Read every value below as a machine-learned estimate of what the stated method would give, not as a calculation or measurement. Some random noise has been added.

Next is Al on La's site next to interstitial B in hexagonal La2O3 (P-3m1), where surrogate HSE06 hybrid DFT puts the binding energy Eb for neutral defects (> 0 is attractive) at 2.4 eV.
With exchange and correlation described by surrogate HSE06 hybrid DFT, the E_b for neutral pair from neutral constituents (isolated defects minus complex) for H on O's site next to interstitial Pt in rutile SnO2 (P42/mnm) is about 3.6 eV.
The table lists the surrogate HSE06 hybrid DFT complex binding energy (positive means attraction) for neutral pair from neutral constituents for the Au–Na complex (Au_Ga–Na_i) in CuAu-I ordered As2GaIn (P-4m2, ordered mixed crystal) as 1.43 eV.
Property: binding energy (positive if they attract) (between neutral defects); system: Sc on Ga's site next to interstitial Pt in zinc-blende GaSb (F-43m); surrogate HSE06 hybrid DFT value: 1.5 eV.
Within surrogate HSE06 hybrid DFT, the binding energy (positive if they attract) (between neutral defects) for a B–N defect pair (B_i–N_Sb) in zinc-blende gallium antimonide (F-43m, #216) comes to 3.3 eV.
For a vacancy of Cd next to interstitial Ni in zinc-blende CdTe (F-43m), surrogate HSE06 hybrid DFT gives the binding energy (neutral defects, energy released on pairing) as about 2.5 eV.
Result for a Cu_i-C_O pair in θ-Al2O3, surrogate HSE06 hybrid DFT level, Eb (positive means attraction) for neutral defects: about 3.2 eV.
The surrogate HSE06 hybrid DFT E_b (neutral defects, energy cost of separating the pair) for N on the O site neighboring Nb at an interstitial site in cuprite cuprous oxide is 1.5 eV.
Estimated association energy for neutral pair from neutral constituents (> 0 is attractive) for As on B's site next to Co on B's site in BN (F-43m) (surrogate HSE06 hybrid DFT): 1.2 eV.
We consider Ca on Si's site next to In on Si's site in beta-Si3N4 (P63/m), for which the surrogate HSE06 hybrid DFT pair binding energy (energy released on pairing) for neutral defects is -0.3 eV.
The surrogate HSE06 hybrid DFT pairing energy for neutral defects (energy released on pairing) for C on O's site next to interstitial Mo in rutile TiO2 (P42/mnm) is about 3.8 eV.
If you need the binding energy (neutral defects, positive means attraction) for the zinc–zinc complex (Zn_i–Zn_Sc) in cubic Sc2O3, surrogate HSE06 hybrid DFT gives 5.8 eV.
Entry for the 1NN complex of an added Sc atom on top of the layer with one La atom in place of a host Mo atom in 1L-MoS2 (remark: all defects neutral): surrogate HSE06 hybrid DFT pair binding energy = 2.88 eV.
The surrogate HSE06 hybrid DFT prediction for the binding energy (positive if they attract) (between neutral defects) of the complex formed by Ag at the B position and an interstitial O atom in hexagonal BN is 1.6 eV.
Surrogate HSE06 hybrid DFT puts the binding energy (positive if they attract) (between neutral defects) for the B_i-Sb_Cd complex in zinc-blende cadmium telluride at about 2.1 eV.
